Machine-learning estimates, not calculations

* hexagonal La2O3, chromium interstitial defect next to a zinc atom occupying a lanthanum lattice site: ML-HSE06 hybrid DFT (remark: shallow levels aren't counted) transition level above valence band (+1/0) 3.14 eV
* HfO4Zr [Pc, monoclinic], titanium atom occupying a hafnium lattice site next to a tantalum atom occupying a hafnium lattice site, alloy in an ordered configuration: surrogate HSE06 hybrid DFT binding energy (positive if they attract) (Ta_Hf(+1) + Ti_Hf(+1) → Ta_Hf–Ti_Hf(+2)) 0.01 eV